At the ML-HSE06 level, a V_O^0 center in CaCdW2O8 (calcium cadmium tungsten oxide) in No. 82 (μ_O at the O-rich limit) shows a formation energy of 5.02 eV.
At the ML-r2SCAN+D4 level, Mg7Ga2Pt8 intermetallic in No. 139 shows a formation energy of -0.83 eV/atom.
According to an ML model of an optimally tuned hybrid with spin-orbit coupling, LaNbF7 (lanthanum niobium fluoride) in No. 12 has a predicted band gap of 4.74 eV.
According to ML-r2SCAN, MgB3N4H in No. 8 has a shear modulus of 55 GPa.
At the ML-r2SCAN+rVV10 level, AgInSe2(103) (I-42d) with an Au(111) (Fm-3m) overlayer (remark: this method failed a lab check) shows a work of separation of 1.11 J/m².
At the ML-r2SCAN with HSE06 band edges level, LaNi3 on H-terminated diamond(111) (remark: this method failed a lab check) shows an electron barrier of 3.34 eV.
According to ML-r2SCAN with hybrid band edges, the interface between a-Sm2O3 and SiGe (remark: a learned potential made the glass; this method failed a lab check; 4f levels left out) has an electron barrier of 1.77 eV.
At the ML-r2SCAN+rVV10 with HSE06 band edges level, monolayer phosphorene on Cu(110) (remark: this method failed a lab check) shows an electron barrier of 0.44 eV.